To the reader: each result here is what a machine-learned model estimates the named functional would give, not a calculation or measurement. Some random noise has been added.

The ML-predicted r2SCAN result for the segregation energy (energy change on moving the dopant from inside the semiconductor to its most stable interface site) of a single Cu interstitial at the interface of Si(111) with an overlayer of Mo3Si (remark: an idealized interface) is -1.25 eV.
Modelling the Sb(0001)/Fe2P-type Pd2Si(11-21) stack with Al at 1.00 monolayer coverage between the layers (remark: this method has passed no lab check, and failed one on pairs that react) with ML-predicted r2SCAN+rVV10, one finds that the work of separation (relaxed, with the impurity staying on whichever surface gives the lower energy) is about 1.1 J/m².
Within the ML-predicted HSE06 approximation, the binding energy (cost of moving the two defects far apart, all species neutral) for a complex of the Hf_i defect and the Se-on-As substitution at nearest-neighbour separation in zinc-blende GaAs takes the value 0.0 eV.
The pair binding energy that ML-predicted HSE06 assigns to a single Mo atom replacing Ge directly beside the Mo-on-Ge substitution in germanium (remark: all defects neutral) is 1.8 eV.
[ML-predicted HSE06] The overall binding energy for a vacancy decorated with one Ga and three Mg on adjacent substitutional sites in silicon (remark: all defects neutral) is about 6.46 eV.
When Zr(0001) on TiSi(110) (FeB structure) with 8.8e14 atoms/cm² of O where the two meet (remark: not checked against measurements) is treated with ML-predicted r2SCAN, the relaxed work of separation is 1.3 J/m².
If you need the pair binding strength (energy by which the neutral pair lies below its separate neutral constituents) for the Te_O substitutional defect in the first coordination shell of a single Co interstitial in bixbyite Y2O3, ML-predicted HSE06 gives about 0.4 eV.
Turning to the Zr_i defect at the buried interface of Ba-covered SiGe(110) (remark: an idealized interface), the ML-predicted r2SCAN solute segregation energy (energy with the dopant at its preferred interface site less that with it in the semiconductor) amounts to -2.6 eV.
When a complex of Co substituting for Ge and the Cu_Si substitutional defect at nearest-neighbour separation in SiGe (F-43m) is treated with ML-predicted HSE06, the neutral complex binding energy is 0.19 eV.
Applied to a complex of one vanadium atom in place of a host Ga atom and the F_N substitutional defect at nearest-neighbour separation in GaN (P63mc), ML-predicted HSE06 gives the neutral-pair binding energy as 0.38 eV.
The entry for the YIn3 (relaxed from COD 1539399)/Ge(111) interface with Na at an interstitial site (remark: an idealized interface) records the ML-predicted r2SCAN dopant segregation energy (best interface site relative to the semiconductor interior, negative if the interface is preferred) as about -0.1 eV.
The impurity-modified work of separation obtained with ML-predicted r2SCAN for the Sn(100)/B-ended aluminium diboride-type ZrB2(0001) stack with 5.3e14 C atoms per square centimetre between the layers (remark: not checked against measurements) is 1.1 J/m2.
Note on anatase TiO2 containing an interstitial Fe atom and Na on the Ti sublattice as nearest neighbours: association energy (energy released on pairing, with all species neutral) with ML-predicted HSE06 is about 4.65 eV.
With the ML-predicted HSE06 functional, the neutral complex binding energy for Fe at a site normally held by Ce next to a vacancy on the O sublattice in fluorite CeO2 works out to about 1.1 eV.
What does ML-predicted r2SCAN give for the separation energy per unit area (after relaxation, impurity kept on the side that minimizes the energy) of Ir(001) deposited over 13.8 Cl atoms per square nanometre on β-gallia-type Al2O3(100) (remark: not checked against measurements)? 0.1 J/m².
